Machine-learning estimates, not calculations

monoclinic HfO2, F_i interstitial paired with a Mn_i interstitial by ML-predicted HSE06 (remark: shallow levels aren't counted) → transition level for -1/-2 relative to the VBM 4.61 eV
4H-SiC, one S atom in place of a host Si atom directly beside one Sn atom in place of a host Si atom by ML-predicted HSE06 (remark: shallow levels aren't counted) → +1/0 charge-state transition energy above the VBM 2.28 eV